Predictions of a model fitted to DFT for real and hypothetical materials (not first-principles results)

[ML-r2SCAN with HSE06 band edges] Zr3Cu4Si2/N-terminated diamond(100) interface (remark: this method failed a lab check): electron injection barrier = 3.52 eV
[ML-r2SCAN with HSE06 band edges] YC2/InAs(110) interface (remark: this method failed a lab check): electron injection barrier = -0.57 eV
[ML-r2SCAN with HSE06 band edges] Nb3Pt/diamond(110) interface (remark: this method failed a lab check): electron injection barrier = 4.30 eV
[ML-r2SCAN with HSE06 band edges] Hf4CuSi4 on Si(111) (remark: this method failed a lab check): electron injection barrier = 0.35 eV
[ML-r2SCAN with HSE06 band edges] ZrNi2Si2/GaAs(100) interface (remark: this method failed a lab check): electron injection barrier = 0.69 eV
[ML-r2SCAN with HSE06 band edges] Ir/GaN(0001) interface (remark: this method failed a lab check): electron injection barrier = 1.99 eV
[ML-r2SCAN with HSE06 band edges] ZrZn/β-Ga2O3(001) interface (remark: this method failed a lab check): electron injection barrier = -0.04 eV
[ML-r2SCAN with HSE06 band edges] Ca2In/ZnSe(110) interface (remark: this method failed a lab check): electron injection barrier = 0.33 eV
[ML-r2SCAN with HSE06 band edges] Hf5Sn3/AlN(10-10) interface (remark: this method failed a lab check): electron injection barrier = 2.40 eV
[ML-r2SCAN with HSE06 band edges] VP/β-Ga2O3(001) interface (remark: this method failed a lab check): electron injection barrier = 0.37 eV
[ML-r2SCAN with HSE06 band edges] YGa2/SiGe(100) interface (remark: this method failed a lab check): electron injection barrier = 0.38 eV
[ML-r2SCAN with HSE06 band edges] YGa/AlAs(001) interface (remark: this method failed a lab check): electron injection barrier = 0.48 eV
[ML-r2SCAN with HSE06 band edges] YNi3 on SiGe(001) (remark: this method failed a lab check): electron injection barrier = 0.42 eV
[ML-r2SCAN with HSE06 band edges] TiAl2 on ZnSe(001) (remark: this method failed a lab check): electron injection barrier = 0.90 eV
[ML-r2SCAN with HSE06 band edges] Ca2In/c-BN(001) interface (remark: this method failed a lab check): electron injection barrier = 3.36 eV
[ML-r2SCAN with HSE06 band edges] Mg5Ga2/ZnO(0001) interface (remark: this method failed a lab check): electron injection barrier = -0.48 eV
[ML-r2SCAN with HSE06 band edges] LaS/ZnO(10-10) interface (remark: this method failed a lab check): electron injection barrier = -0.16 eV
[ML-r2SCAN with HSE06 band edges] NbAu2/ZnTe(110) interface (remark: this method failed a lab check): electron injection barrier = 1.19 eV
[ML-r2SCAN with HSE06 band edges] Ti4P3/diamond(111) interface (remark: this method failed a lab check): electron injection barrier = 4.06 eV
[ML-r2SCAN with HSE06 band edges] W2B on GaAs(001) (remark: this method failed a lab check): electron injection barrier = 0.62 eV
[ML-r2SCAN with HSE06 band edges] VCoSi/Si(111) interface, with interfacial Ca (remark: this method failed a lab check): electron injection barrier = 0.32 eV
[ML-r2SCAN with HSE06 band edges] NiGe/AlN(10-10) interface (remark: this method failed a lab check): electron injection barrier = 2.77 eV
[ML-r2SCAN with HSE06 band edges] ZrB12 on β-Ga2O3(100) (remark: this method failed a lab check): electron injection barrier = 0.12 eV
[ML-r2SCAN with HSE06 band edges] LaCu2/InP(110) interface (remark: this method failed a lab check): electron injection barrier = 0.17 eV
[ML-r2SCAN with HSE06 band edges] YGa/InAlAs2(001) interface (remark: this method failed a lab check): electron injection barrier = 0.24 eV
[ML-r2SCAN with HSE06 band edges] BaSi on GaN(000-1) (remark: this method failed a lab check): electron injection barrier = 1.29 eV
[ML-r2SCAN with HSE06 band edges] Ni2B on β-Ga2O3(-201) (remark: this method failed a lab check): electron injection barrier = 0.12 eV
[ML-r2SCAN with HSE06 band edges] ScAs/ZnO(10-10) interface (remark: this method failed a lab check): electron injection barrier = -0.16 eV
[ML-r2SCAN with HSE06 band edges] ZrC/O-terminated diamond(100) interface (remark: this method failed a lab check): electron injection barrier = 3.47 eV
[ML-r2SCAN with HSE06 band edges] V3Pd/β-Ga2O3(-201) interface (remark: this method failed a lab check): electron injection barrier = -0.20 eV
[ML-r2SCAN with HSE06 band edges] IrSn2/GaN(000-1) interface (remark: this method failed a lab check): electron injection barrier = 1.72 eV
[ML-r2SCAN with HSE06 band edges] MgY/InAlP2(001) interface (remark: this method failed a lab check): electron injection barrier = 0.77 eV